Estimated by a model fitted to DFT

| Crystal | System | Theory | Association energy (Te<sub>Si</sub><sup>×</sup> + vanadium<sub>i</sub><sup>×</sup> -> (Te<sub>Si</sub>–vanadium<sub>i</sub>)<sup>×</sup>, energy cost of separating the pair) [eV] |
|---|---|---|---|
| silicon | substitutional tellurium paired with a vanadium interstitial | ML-predicted HSE06 | 0.98 |